Neural-network predictions (not first-principles results).

Ga0.6875Al0.3125As0.25P0.75/AlGaAs (Al content 62.5%), coherently strained to (001)-oriented In0.0625Ga0.9375As by ML-HSE06 with spin–orbit coupling (remark: this method failed a lab check) -> CBM of Al0.625Ga0.375As relative to Ga0.6875Al0.3125As0.25P0.75 0.26 eV
Co2CuSe4 in Imma by ML-r2SCAN+U -> bulk elastic modulus 92 GPa
Pd(111)/cubic HfO2(111) by ML-r2SCAN+rVV10 with HSE06 band edges (remark: this method failed a lab check) -> Schottky barrier to the conduction band 2.62 eV
P63mc Ru7B3(10-10) on Fm-3m TaN(100) by ML-r2SCAN+rVV10 (remark: this method failed a lab check) -> W_sep 3.95 J/m²
molybdenum (Mo) in R-3m, dilute limit of Sn doping by ML-r2SCAN+rVV10 -> heat of solution with respect to the pure elemental solute 0.50 eV
H8C8SBrClO4(100) slab in C2 by ML-r2SCAN -> ionisation energy 5.81 eV
CoBeMg3Ca2P6 in P-1 by ML-evGW0 -> estimated energy gap 0.78 eV
SnAuCa2 in P4/mmm by ML-r2SCAN -> estimated energy gap 0.00 eV